formula & space group & functional & Abbe's number \\
\hline
Rb2CdZn2Se4 & C2/m & ML-r²SCAN shifted to the HSE06 gap & 12.1 \\
LiLuTiO$_4$ & Pnma & ML-r²SCAN shifted to the HSE06 gap & 32.5 \\
BaB$_6$V$_4$O$_{20}$ & P-1 & ML-r²SCAN shifted to the HSE06 gap & 17.0 \\
C$_7$H$_{16}$NPSi & P2$_1$/m & ML-r²SCAN+rVV10 shifted to the HSE06 gap & 24.2 \\